Estimates for ideal, clean interfaces

ML-estimated r2SCAN+rVV10 gives rutile IrO$_2$(100) on orthorhombic RuSb$_2$(110) (remark: this method failed a lab check: work of separation) an ideal work of separation (W$_{sep}$) of 2.6 J m-2.